Predictions of a model fitted to DFT for known or invented materials (not first-principles results).

amorphous Si0.47Ga0.28La0.25O1.735 by ML-DFT (r2SCAN) (remark: a learned potential made the glass) -> static relative permittivity 10.4
amorphous Hf0.73Ta0.17Zr0.1O2.085 by ML-DFT (r2SCAN) (remark: a learned potential made the glass) -> static relative permittivity 19.8